| Compound | Space group | Method | Remark | Result |
|---|---|---|---|---|
| amorphous In63Mg27Sn5Ga5 oxide | - | ML-DFT (r2SCAN) | a learned potential made the glass | static dielectric constant ε0 14.5 |
| CaCo₉Ti₂ | R3̄m, #166 | ML-DFT (r2SCAN) | - | ωp 3.13 eV |